Estimates for ideal, clean interfaces

cubic carbon(110) deposited on rhombohedral thallium antimony telluride (101̄4) by ML-r²SCAN+rVV10 => work of separation (WoS) 1.5 J/m^2
P6/mmm YbSi2(10-11) on F-43m GaAs(110) by ML-r²SCAN+rVV10 (remark: this method failed a lab check: work of separation) => work of separation (WoS) 1.2 J/m^2
cubic CoGa(110) deposited on cubic Ir₃Ge₇(110) by ML-r²SCAN+rVV10 => work of separation (WoS) 2.8 J/m^2
rhombohedral germanium telluride (112̄0) deposited on orthorhombic tin monosulfide (100) by ML-r²SCAN+rVV10 => work of separation (WoS) 0.4 J/m^2
tetragonal digallium pentatelluride (101) deposited on rhombohedral sodium nitrate (101̄4) by ML-r²SCAN+rVV10 => work of separation (WoS) 0.2 J/m^2
orthorhombic nickel monosilicide (001) deposited on tantalum nitride (112̄0) [P6̄m2] by ML-r²SCAN+rVV10 => work of separation (WoS) 3.9 J/m^2
tetragonal zinc silicon arsenide (100) deposited on cubic silicon(100) by ML-r²SCAN+rVV10 => work of separation (WoS) 1.6 J/m^2
cubic YMg(110) deposited on silica(110) [I4̄2d] by ML-r²SCAN+rVV10 (remark: this method failed a lab check: work of separation) => work of separation (WoS) 2.7 J/m^2
Pm-3m TmIn3(100) on C2/m Zn2V2O7(021) by ML-r²SCAN+rVV10 (remark: this method failed a lab check: work of separation) => work of separation (WoS) 1.9 J/m^2
hexagonal magnesium diboride (0001) deposited on cubic yttrium monoselenide (100) by ML-r²SCAN+rVV10 => work of separation (WoS) 2.8 J/m^2
orthorhombic copper diselenide (001) deposited on monoclinic Ir₄Si₅(001) by ML-r²SCAN+rVV10 => work of separation (WoS) 1.8 J/m^2
I4/mmm Mn2Au(103) on P21212 Pd7Se4(110) by ML-r²SCAN+rVV10 => work of separation (WoS) 2.5 J/m^2
monoclinic CaGa₄O₇(110) deposited on rhombohedral indium fluoride (112̄0) by ML-r²SCAN+rVV10 => work of separation (WoS) 2 J/m^2
hexagonal dihafnium sulfide (0001) deposited on hexagonal CoSn(0001) by ML-r²SCAN+rVV10 => work of separation (WoS) 4.5 J/m^2
P42/mnm MoO2(101) on R-3 CaSnO3(0001) by ML-r²SCAN+rVV10 (remark: this method failed a lab check: work of separation) => work of separation (WoS) 0.9 J/m^2
Cmce Ga(100) on I-42d AgAlTe2(101) by ML-r²SCAN+rVV10 (remark: this method failed a lab check: work of separation) => work of separation (WoS) 0.6 J/m^2